an ML model of a dielectric-dependent hybrid + spin-orbit coupling predicts that NaTa0.25Sb0.75O3/Sr0.5Pb0.5Hf0.5Ti0.5O3 on SrTiO3(001) (remark: this method failed a lab check) has a ΔEv (first layer relative to the second layer) of -1.79 eV. an ML model of a dielectric-dependent hybrid + spin-orbit coupling gives the β-AlGaO₃–β-Al₀.₅In₀.₂₅Ga₁.₂₅O₃ heterointerface, strained to β-Al₀.₅Ga₁.₅O₃ (2̄01) (remark: this method failed a lab check) a ΔEv (first layer relative to the second layer) of -0.38 eV. an ML model of a dielectric-dependent hybrid + spin-orbit coupling gives the PbHfₓGe₁₋ₓO₃ (x = 0.5)–AgTaₓNb₁₋ₓO₃ (x = 0.5) heterointerface, strained to PbHf₀.₅Ge₀.₅O₃ (001) (remark: this method failed a lab check) a ΔEv (first layer relative to the second layer) of 0.07 eV. an ML model of a dielectric-dependent hybrid + spin-orbit coupling predicts that NaTa0.25Sb0.75O3/LaAl0.75In0.25O3 on AgNbO3(001) (remark: this method failed a lab check) has a ΔEv (first layer relative to the second layer) of -0.60 eV. an ML model of a dielectric-dependent hybrid + spin-orbit coupling predicts that β-Al0.75Ga1.25O3/β-AlGaO3 on β-Al1.25In0.5Ga0.25O3(010) (remark: this method failed a lab check) has a ΔEv (first layer relative to the second layer) of 0.03 eV. an ML model of a dielectric-dependent hybrid + spin-orbit coupling gives the KTaO₃–PbHfₓSn₁₋ₓO₃ (x = 0.5) heterointerface, strained to BaTiO₃ (001) (remark: this method failed a lab check) a ΔEv (first layer relative to the second layer) of -0.75 eV. an ML model of a dielectric-dependent hybrid + spin-orbit coupling predicts that β-Al0.75In0.5Ga0.75O3/β-AlIn0.5Ga0.5O3 on β-Al0.25Ga1.75O3(−201) (remark: this method failed a lab check) has a ΔEv (first layer relative to the second layer) of 0.07 eV. an ML model of a dielectric-dependent hybrid + spin-orbit coupling predicts that SrHf0.75Ti0.25O3/PbZr0.5Ti0.5O3 on KTaO3(001) (remark: this method failed a lab check) has a ΔEv (first layer relative to the second layer) of -1.27 eV.